# Surrogate-model predictions for possibly hypothetical materials

When Mg0.125Zn0.875O/Cd0.25Zn0.75O on ZnO(10−10) is calculated with ML-HSE06 + spin-orbit coupling (remark: this method failed a lab check), the barrier height for electrons going from Mg₀.₁₂₅Zn₀.₈₇₅O to Cd₀.₂₅Zn₀.₇₅O is -0.7 eV. We ran ML-HSE06 + spin-orbit coupling on In0.25Ga0.75As/In0.25Al0.75As on GaAs(001) (remark: this method failed a lab check) and found that its barrier height for electrons going from In₀.₂₅Ga₀.₇₅As to In₀.₂₅Al₀.₇₅As is 0.4 eV. We ran ML-HSE06 + spin-orbit coupling on the AlGaSb (93.75% Al)/InAs heterojunction on a (001) AlAs₀.₁₂₅Sb₀.₈₇₅ substrate (remark: this method failed a lab check) and found that its barrier height for electrons going from Al₀.₉₃₇₅Ga₀.₀₆₂₅Sb to InAs is -1.4 eV. We ran ML-HSE06 + spin-orbit coupling on the Zn₀.₀₆₂₅Cd₀.₉₃₇₅S₀.₇₅Se₀.₂₅/AlGaAs (62.5% Al) heterojunction on a (001) Al₀.₂₅Ga₀.₇₅As substrate (remark: this method failed a lab check) and found that its barrier height for electrons going from Zn₀.₀₆₂₅Cd₀.₉₃₇₅S₀.₇₅Se₀.₂₅ to Al₀.₆₂₅Ga₀.₃₇₅As is 1.1 eV.